Learned estimates of DFT results for materials that may not exist (not first-principles results).

| crystal | space group | case | method | remark | result |
|---|---|---|---|---|---|
| Lu2MgHfAs4 | I4/mmm | - | ML-DFT-r2SCAN | - | bulk elastic modulus 89 GPa |
| film of CuZn(110) on rutile-structured TiO2(100) | - | - | ML-r2SCAN+rVV10 with HSE06 band edges | - | barrier height ΦBn 0.29 eV |
| a-GeAsTe (atomic ratio Ge:As:Te = 26:41:33) | - | - | ML-r2SCAN+rVV10 | a learned potential made the glass | formation energy 0.09 eV atom⁻¹ |
| MoO3(100) [Pnma]/PbClF(001) [P4/nmm] heterojunction, fit 2 | - | - | ML-r2SCAN+rVV10 with HSE06 band edges | - | valence band offset ΔEv (positive if lower in PbClF) -1.56 eV |
| Ca4MnF10 | R-3m | - | ML-r2SCAN+U | - | CBM effective mass 0.70 m₀ |
| NpRh2 | Fd-3m | - | ML-DFT-r2SCAN | - | modulus of rigidity (G) 60 GPa |
| YSc3Se6 | P21/m | interstitial Sc (Sc_i), optimal growth conditions for forming the defect | ML-r2SCAN with HSE06 band edges | further charges may be stable | defect formation energy E^f for a mid-gap Fermi level -0.59 eV |
| NaSn2Bi4 | R3m | - | ML-r2SCAN+rVV10 | - | unscreened plasma frequency 3.59 eV |
| SrPt(PO4)2 | C2/m | - | ML-DFT-r2SCAN | - | hole eff. mass 2.96 m₀ |
| Bi2Te2S(0001) [R-3m]/SiO2(10-11) [P3221] heterojunction, fit 3 | - | - | ML-r2SCAN+rVV10 with HSE06 band edges | - | valence band offset ΔEv (positive if lower in SiO2) 3.75 eV |
| Nb2Pt2In | P4/mbm | - | ML-DFT-r2SCAN | - | unscreened plasma frequency 3.63 eV |
| HgZnSe (18.75% Hg)/ZnSSe (62.5% Se) interface on InP(110) | - | - | ML-HSE06 + spin-orbit coupling | this method failed a lab check | valence band offset ΔEv (positive if lower in ZnS0.375Se0.625) 0.14 eV |